# Machine-learning estimates for real and hypothetical materials

Calculations on orthorhombic Ta3N5(001) on rhombohedral MgTiO3(10-14) with ML-r2SCAN+rVV10 with HSE06 band edges yield a valence band offset E_v(film) − E_v(substrate) of 2.71 eV.
With ML-r2SCAN+rVV10 with HSE06 band edges, we obtain for orthorhombic YF3(010) on trigonal BaZnO2(10-10) a valence band offset E_v(film) − E_v(substrate) of -3.82 eV.
Calculations on cubic LiF(100) on monoclinic InTaO4(11-1) with ML-r2SCAN+rVV10 with HSE06 band edges yield a valence band offset E_v(film) − E_v(substrate) of -2.15 eV.
Calculations on rhombohedral GaF3(10-14) on cubic CdS(100) with ML-r2SCAN+rVV10 with HSE06 band edges yield a valence band offset E_v(film) − E_v(substrate) of -4.63 eV.
With ML-r2SCAN+rVV10 with HSE06 band edges, we obtain for tetragonal Sm2O2Te(101) on trigonal MgI2(0001) (remark: 4f levels left out) a valence band offset E_v(film) − E_v(substrate) of 3.49 eV.
With ML-r2SCAN+rVV10 with HSE06 band edges, we obtain for orthorhombic LiC(011) on cubic Y3Al5O12(110) a valence band offset E_v(film) − E_v(substrate) of 0.42 eV.
Calculations on cubic K2Pt(111) on hexagonal SrIn2P2(10-10) with ML-r2SCAN+rVV10 with HSE06 band edges yield a valence band offset E_v(film) − E_v(substrate) of -1.67 eV.
With ML-r2SCAN+rVV10 with HSE06 band edges, we obtain for orthorhombic MgSiN2(010) on tetragonal Cu2ZnSnS4(001) a valence band offset E_v(film) − E_v(substrate) of -1.36 eV.
With ML-r2SCAN+rVV10 with HSE06 band edges, we obtain for tetragonal ZnIn2Se4(100) on rhombohedral KHoS2(0001), lattice match 2 (remark: 4f levels left out) a valence band offset E_v(film) − E_v(substrate) of -1.62 eV.
Calculations on orthorhombic BeSiN2(010) on rhombohedral Al2O3(0001), lattice match 2 with ML-r2SCAN+rVV10 with HSE06 band edges yield a valence band offset E_v(film) − E_v(substrate) of 1.46 eV.
Calculations on cubic AlP(110) on monoclinic HfO2(111) with ML-r2SCAN+rVV10 with HSE06 band edges yield a valence band offset E_v(film) − E_v(substrate) of 2.61 eV.
With ML-r2SCAN+rVV10 with HSE06 band edges, we obtain for cubic C(110) on tetragonal CuInSe2(110) a valence band offset E_v(film) − E_v(substrate) of -0.43 eV.